Machine-learning estimates, not calculations

Compound & Space group & System & Method & Remark & +2/+1 ionization level above the VBM [eV] \\
\hline
monoclinic HfO2 & P21/c & Li_i-O_i pair & ML-estimated HSE06 & shallow levels aren't counted & 0.6 \\